| formula | symmetry | theory | predicted band gap [eV] |
|---|---|---|---|
| SrCu₂Pd₂ | I4/mmm, #139 | ML-r2SCAN | 0.00 |
| Nb₄Al₂₄Co₈Mo₃W | P1, #1 | ML-r2SCAN+rVV10 | 0.00 |
| Au₄ZnGa | Cmc2₁, #36 | ML-r2SCAN | 0.00 |
| CsKLi4As2 | P1 | ML-r2SCAN+rVV10 | 1.08 |
| Sc₈Rh₃S₄Se | R3̄m, #166 | ML-r2SCAN | 0.00 |
| Zr₈Ni₁₆O₉ | P3̄m1, #164 | ML-r2SCAN | 0.00 |
| Sc₄C₂Se | R3̄m, #166 | ML-r2SCAN | 0.00 |
| Ac₃SnBr₃ | I4₁32, #214 | ML-r2SCAN+rVV10 | 0.00 |